A fitted model's guesses for materials that may not exist (not first-principles results).

ML-r2SCAN+rVV10 gives the (101) surface of CaFeIn [I4/mmm] an E<sub>surf</sub> of 0.97 J/m2.